Estimates for ideal, clean interfaces

Formula  Method  Remark  Interface separation energy [J m⁻²]
AgYTe2(001) (P-42_1m) with a La(100) (Fm-3m) overlayer  ML-predicted r²SCAN+rVV10  this method failed a lab check: work of separation  1.33
AuSn(0001) (P6_3/mmc) with a TaC(100) (Fm-3m) overlayer  ML-predicted r²SCAN+rVV10  -  1.64
LaScO3(100) (Pnma) with a LaCuOS(102) (P4/nmm) overlayer  ML-predicted r²SCAN+rVV10  -  1.05
CuAu3(111) (Pm-3m) with a TaGe2(0001) (P6_222) overlayer  ML-predicted r²SCAN+rVV10  -  2.55
P63/mmc NiSb(10-10) on I-42d CuGaS2(101)  ML-predicted r²SCAN+rVV10  this method failed a lab check: work of separation  0.65
Na4OI2(001) (I4/mmm) with a VN(100) (Fm-3m) overlayer  ML-predicted r²SCAN+rVV10  this method failed a lab check: work of separation  0.26
Sr2Si(100) (Pnma) with a Ni(110) (Fm-3m) overlayer  ML-predicted r²SCAN+rVV10  this method failed a lab check: work of separation  2.33
Ta2B(211) (I4/mcm) with a RuO2(100) (P4_2/mnm) overlayer  ML-predicted r²SCAN+rVV10  -  4.77
RbDyS2(11-20) (R-3m) with a PtSi(011) (Pnma) overlayer  ML-predicted r²SCAN+rVV10  this method failed a lab check: work of separation  1.18
ThIr5(10-10) (P6/mmm) with a WB2(0001) (P6_3/mmc) overlayer  ML-predicted r²SCAN+rVV10  -  5.53
RbErO2(10-14) (R-3m) with a MgTe(10-10) (P6_3mc) overlayer  ML-predicted r²SCAN+rVV10  -  0.76
Ag2O(100) (Pn-3m) with a CdBr2(0001) (P6_3mc) overlayer  ML-predicted r²SCAN+rVV10  -  0.49